Compound  Symmetry  Functional  Valence-band hole effective mass [m_0]
C₁₆H₂₈CuN₂O₁₀W₄  P1̄  ML-r2SCAN+rVV10  22.4
BaMg₂CuSiF₁₂  Pna2₁  ML-r2SCAN  44
Cs2SrP2O7  C2/c  ML-r2SCAN  9.0
SrCa₂CdF₈  Pmmm  ML-r2SCAN  4.7
Tl3KSb2O5  Cm  ML-r2SCAN+rVV10  1.21
K₂Gd₂HfO₆  C2/m  ML-r2SCAN+rVV10  3.8
In2MgN2H2  Pbcn  ML-r2SCAN  1.20
Cs3Al2H9  P63/mmc  ML-r2SCAN  2.32
C12H17OTa  P21  ML-r2SCAN+rVV10  9.9
BiGaCl₄  C2/c  ML-r2SCAN+rVV10  2.48
K₄HgF₆  R3̄c  ML-r2SCAN  14.9
FrTl₂NbSb₄  I4̄2m  ML-r2SCAN+rVV10  0.44
Sr₄Mn₃O₁₀  Cmce  ML-r2SCAN+U  10.9
CaCdSbI  Cc  ML-r2SCAN+rVV10  0.71
NH₄MgVO₄·H₂O  Pmn2₁  ML-r2SCAN+U+rVV10  7.0
MgGa2Br8  C2/c  ML-r2SCAN+rVV10  4.8
Sr6AcZnSi2P10H  P-1  ML-r2SCAN  1.37
LaPSe₄  I4₁/acd  ML-r2SCAN  1.62
Ta₃Co₈SbO₁₈  Pmn2₁  ML-r2SCAN+U  10.1
Gd₂GeBr₂  P3̄m1  ML-r2SCAN+rVV10  1.21
HfZr₃NiP₆O₂₄  R3̄  ML-r2SCAN+U  9.9
Ge₉H₁₀LaN₃O₉  P1̄  ML-r2SCAN+rVV10  6.6
Li₂BeI₄  I4̄2m  ML-r2SCAN+rVV10  1.84
Gd₃ReO₇  Cmcm  ML-r2SCAN  3.20
La4Cu3WO12  P21/c  ML-r2SCAN+U  5.0
ordered Sr₀.₅Ca₀.₅Al₄O₇  P3₁12  ML-r2SCAN  5.1
ordered Rb₀.₅K₀.₅MgBi  P4̄c2  ML-r2SCAN+rVV10  0.55
CsMgAsO₄  R3̄  ML-r2SCAN  8.5
SrCa₂CrO₅  Pmmn  ML-r2SCAN  11.7
Zr₃MnO₄F₆  Fm3̄m  ML-r2SCAN  6.4
C₁₂H₂₀As₂OSi  P2₁  ML-r2SCAN+rVV10  8.0
RaSiF₆  Amm2  ML-r2SCAN  5.9